Estimates, from a fitted model

Columns: ML-estimated band-gap energy [electron-volts]; ML-estimated linear thermal expansion coefficient [10⁻⁶ K⁻¹]
Sr6In4B14O32.25S0.75 4.55, 11.5
LiEr₀.₉₇Sc₀.₀₃Se₂ 2.73, 17.4
Eu3In2P3.8As0.2 0.45, 12.0
Ba₂SiSe₄ (Pnma, no. 62) 3.01, 17.0
K₁.₂₅Bi₇.₂₅Pb₃.₂₆Sr₀.₂₄O₁₅ 2.71, 16.6
LiSbP₂S₆ 2.42, 17.7
CsPb₂Br₄.₅Cl₀.₅ (I4/mcm, no. 140) 3.66, 37.5
La(BSe₂)₃ 2.28, 13.5
CoAgSe₂ 0.42, 11.7
Si₀.₁₉TePb₀.₈₁ 0.50, 20.2
Tl₃SnTe₃ 0.60, 19.9
SiSe₃Ga 2.15, 11.7
Sr2CoSbO6 2.13, 10.1
Ba₂NaAg₃Te₅ (C2/m, no. 12) 0.64, 22.2
Mo0.26W0.74S1.33Se0.67 (P63/mmc) 1.87, 7.6
CaCd₂Bi₂ 0.05, 18.4
Ge₃As₂ 0.78, 12.9
Tl₁.₁₄₈₇Cs₀.₀₇₃₃Al₅.₁₈₇Se₇.₅₉₁ (P4̄2m, no. 111) 2.51, 11.0
HoMgB₅O₁₀ 7.66, 6.1
Sr₀.₈Co₀.₂ZrGe₂O₇ 3.75, 4.5
PdPtSe₃ 0.57, 10.0
K₃La₆BrO₁₀ 4.83, 15.7
Li₀.₀₅₂₉Cu₀.₈₂₈₁Ga₅.₅₄₄Se₇.₅₇₅ 1.92, 9.9
Ca₀.₇₅Ba₀.₂₅SnO₃ 4.28, 9.3
Sn3Sb2Te6 0.35, 19.2
CdSi0.05Sn0.95As2 0.30, 5.2
NiCl₀.₁I₁.₉ 2.06, 23.6
Na₂TiS₃ 1.84, 25.1
Rb2In2SiS6 3.24, 17.7
Sn₂SbS₁.₉Se₀.₁I₃ 1.60, 22.3
Sr2CoAg2(SO)2 1.81, 15.8
Zn₀.₀₁Hg₀.₉₉S 1.58, 16.0